{"formula": "InP/Al0.0625Ga0.9375As on In0.375Al0.625As(001)", "xc": "ML-HSE06+SOC", "remark": "this method failed a lab check", "conduction band offset Ec(Al0.0625Ga0.9375As) − Ec(InP) [eV]": 0.00}